{"formula": "orthorhombic Al4CO4(010) with a fluorite ThO2(110) overlayer", "xc": "ML-r2SCAN+rVV10", "remark": "this method failed a lab check", "work of separation W_sep [J/m2]": 1.24}
{"formula": "MgGeN2 (magnesium germanium nitride)", "sg": "Pna21", "case": "magnesium vacancy (v_Mg) diffusion, ion charge: 2, path: the easiest", "xc": "ML-HSE06 on a learned potential's paths", "barrier height for migration [eV]": 0.85}